Rough figures, taken from calculations and perturbed at random

Crystal	Space group	Case	Functional	Binding energy (isolated defects minus complex) for E_F = E_v + E_g/2 [eV]
2H-MoS2	P63/mmc	Se on S's site next to W on Mo's site	approximate hybrid DFT (HSE06)	0.25